Properties predicted by machine learning (not first-principles results)

| compound | symmetry | method | d ln μ/d ln V of the magnetic moment μ |
|---|---|---|---|
| La2FeCo6AgPt4 | P4/mmm | ML-r2SCAN | 0.51 |
| tungsten nickel phosphide (W$_{2}$Ni$_{3}$P) | R$\bar{3}$m | ML-r2SCAN | 3.54 |